Approximate values: calculated results with some random noise added.

With approximate r2SCAN meta-GGA, the lowest calculated energy vs. the NN pair (charge -1, separation 3.88 Å) for Hf on Zr's site next to N on O's site in monoclinic ZrO2 (P21/c) is about 0.2 eV.
This section concerns N on S's site next to Nb on W's site in 2H-WS2 (P63/mmc), whose lowest calculated energy vs. the NN pair (charge -2, separation 4.6 Å) in approximate r2SCAN meta-GGA is about -0.28 eV.
Within the approximate r2SCAN meta-GGA approximation, the lowest calculated energy vs. the NN pair (charge -3, separation 4.62 Å) for C replacing O adjacent to Y replacing Zr (C$_{O}$–Y$_{Zr}$) in ZrHfO$_4$ (#7, an ordered alloy) takes the value about -0.5 eV.
For Al on Y's site next to a vacancy of O in cubic Y2O3 (Ia-3), the lowest calculated energy vs. the NN pair (charge +2, separation 4.97 Å) at the approximate r2SCAN meta-GGA level of theory is about 1.02 eV.
With the approximate r2SCAN meta-GGA functional, the lowest calculated energy vs. the NN pair (charge 0, separation 3.73 Å) for Be replacing Ga adjacent to S replacing N (Be$_{Ga}$–S$_{N}$) in wurtzite GaN (#186) works out to 0.68 eV.
The lowest calculated energy vs. the NN pair (charge -1, separation 4.47 Å) that approximate r2SCAN meta-GGA assigns to N replacing O adjacent to Ti replacing Hf (N$_{O}$–Ti$_{Hf}$) in HfO$_2$ (#29) is about 0.36 eV.
The predicted lowest calculated energy vs. the NN pair (charge +1, separation 4.35 Å) for P replacing C adjacent to a Si-on-C antisite (P$_{C}$–Si$_{C}$) in 4H-SiC, using approximate r2SCAN meta-GGA, is 0.2 eV.
For Al replacing Zr adjacent to C replacing O (Al$_{Zr}$–C$_{O}$) in baddeleyite (ZrO$_2$), approximate r2SCAN meta-GGA gives the lowest calculated energy vs. the NN pair (charge -3, separation 4.4 Å) as about -0.28 eV.
